Output of a DFT surrogate for materials that may not exist (not first-principles results):

Zn2InPN4 (Imm2)
functional: ML-DFT-r2SCAN
estimated band-gap deformation potential dE_g/d ln V: -5.70 eV